Machine-learning estimates, not calculations

zinc-blende ZnTe, interstitial vanadium diffusion, q=+1 by ML-HSE06 -> migration barrier 0.88 eV
MoS2 (P63/mmc), Sc_int(+3), bulk 2H by ML-r2SCAN -> diffusion barrier 1.31 eV
AlAs (F-43m), Mo_Al-V_Al pair with charge -2, zinc-blende by ML-predicted r2SCAN -> migration barrier 2.33 eV
GaP (F-43m), interstitial Re diffusion, zinc-blende, charge -1 by surrogate r2SCAN -> diffusion barrier 1.11 eV
CdTe (F-43m), interstitial Au in charge state +1, zinc-blende by surrogate r2SCAN -> migration barrier 0.52 eV
Y2O3 (Ia-3), Cl on the O site paired with a O vacancy in the +1 charge state, bixbyite by ML-HSE06 -> migration energy 2.79 eV
CoSi2, vacancy-mediated Sb_Co (V_Co partner), fluorite-type by ML-estimated r2SCAN -> migration enthalpy 3 eV
monoclinic ZrO2, interstitial C atom in charge state +2 by ML-estimated HSE06 -> rate-limiting migration barrier 1.42 eV